{"compound": "C15 I1 Na23 O5", "space_group": "P1", "method": "ML-r²SCAN+rVV10", "mean electron mass [electron masses]": 1.03}
{"compound": "SrHg3O4", "space_group": "C2/m", "method": "ML-HSE06 with spin-orbit coupling where it matters, over all directions", "mean electron mass [electron masses]": 0.58}
{"compound": "C24H36K2O6", "space_group": "P-1", "method": "ML-r²SCAN+rVV10", "mean electron mass [electron masses]": 8.5}
{"compound": "Ge1 Se3 Tl1 Y1", "space_group": "P21/m", "method": "ML-r²SCAN+rVV10", "mean electron mass [electron masses]": 0.41}
{"compound": "F1 La1 Se2 Sr1", "space_group": "P4/nmm", "method": "ML-r²SCAN+rVV10", "mean electron mass [electron masses]": 0.41}
{"compound": "C14H15NO2Te", "space_group": "P-1", "method": "ML-r²SCAN+rVV10", "mean electron mass [electron masses]": 4.7}
{"compound": "Cs1 Cu1 Se4", "space_group": "P212121", "method": "ML-r²SCAN+rVV10", "mean electron mass [electron masses]": 0.95}
{"compound": "Si2P2Se6", "space_group": "Pc", "method": "ML-r²SCAN+rVV10", "mean electron mass [electron masses]": 0.84}
{"compound": "Cs2 Hg1 P4 S8", "space_group": "P-1", "method": "ML-r²SCAN+rVV10", "mean electron mass [electron masses]": 1.74}
{"compound": "NiAlBO4", "space_group": "Cmcm", "method": "ML-r²SCAN+U", "mean electron mass [electron masses]": 8.9}
{"compound": "InSi4S", "space_group": "R-3m", "system": "carriers: electrons", "method": "ML-HSE06 with spin-orbit coupling where it matters, over all directions", "mean electron mass [electron masses]": 0.34}
{"compound": "F6 I1 Pb2 Tl2", "space_group": "C2221", "method": "ML-HSE06 with spin-orbit coupling where it matters, over all directions", "mean electron mass [electron masses]": 0.83}
{"compound": "F6 Fr2 Ir1 K1", "space_group": "Fm-3m", "method": "ML-DFT-r2SCAN", "mean electron mass [electron masses]": 1.99}
{"compound": "As2 K3 O8 Sm1", "space_group": "P21/m", "method": "ML-DFT-r2SCAN", "mean electron mass [electron masses]": 0.52}
{"compound": "Er1 F1 Mo1 O4", "space_group": "P21/c", "method": "ML-DFT-r2SCAN", "mean electron mass [electron masses]": 3.8}
{"compound": "Hg1 Se3 Zn2", "space_group": "Cc", "method": "ML-r²SCAN+rVV10", "mean electron mass [electron masses]": 0.085}
{"compound": "As2 O8 Sn1 Ti1", "space_group": "P-3m1", "method": "ML-r²SCAN+U", "mean electron mass [electron masses]": 2.26}
{"compound": "Ca1 I3 Tl1", "space_group": "Cmcm", "method": "ML-r²SCAN+rVV10", "mean electron mass [electron masses]": 0.65}
{"compound": "Ba1 F7 Sb1", "space_group": "P21/c", "method": "ML-DFT-r2SCAN", "mean electron mass [electron masses]": 0.97}
{"compound": "C9H4F3NaO", "space_group": "P-1", "method": "ML-r²SCAN+rVV10", "mean electron mass [electron masses]": 5.1}
{"compound": "KAgMgS2", "space_group": "P2/c", "method": "ML-r²SCAN+rVV10", "mean electron mass [electron masses]": 0.42}
{"compound": "F6 Ge1 In1 Mg1", "space_group": "P-31c", "method": "ML-r²SCAN+U", "mean electron mass [electron masses]": 0.99}
{"compound": "C6H5Cl2KO4S", "space_group": "P21/c", "method": "ML-r²SCAN+rVV10", "mean electron mass [electron masses]": 5.7}
{"compound": "Y3LaS6", "space_group": "R-3", "method": "ML-DFT-r2SCAN", "mean electron mass [electron masses]": 1.76}
{"compound": "SnTe2O6", "space_group": "C2/m", "method": "ML-r²SCAN+rVV10", "mean electron mass [electron masses]": 0.93}
{"compound": "C14H15La5O", "space_group": "P-1", "method": "ML-r²SCAN+rVV10", "mean electron mass [electron masses]": 3.5}
{"compound": "In1 Mg2 O6 Sb1", "space_group": "Pc", "method": "ML-r²SCAN+rVV10", "mean electron mass [electron masses]": 0.33}
{"compound": "C17H14FIO2S", "space_group": "P-1", "method": "ML-r²SCAN+rVV10", "mean electron mass [electron masses]": 7.0}
{"compound": "Ba11 Fe6 Mo6 O36 Pd1", "space_group": "P-1", "method": "ML-r²SCAN+U", "mean electron mass [electron masses]": 3.3}
{"compound": "Hg1 In2 Mg1 Se6", "space_group": "R3", "method": "ML-r²SCAN+rVV10", "mean electron mass [electron masses]": 0.236}
{"compound": "Bi2 Fe1 K2 O8", "space_group": "P-3", "method": "ML-r²SCAN+U", "mean electron mass [electron masses]": 0.96}
{"compound": "Fe13 O26 P2 Zn2", "space_group": "Imm2", "method": "ML-r²SCAN+U", "mean electron mass [electron masses]": 4.2}